Estimates for ideal, clean interfaces

With ML-r²SCAN+rVV10, we obtain for Im-3m Nb(100) on F-43m NdPdBi(110) (remark: this method failed a lab check: work of separation) an interface separation energy of 2.6 J/m^2.
With ML-r²SCAN+rVV10, we obtain for the MgCu2(111)/Nd(0001) interface an interface separation energy of 2.4 J/m^2.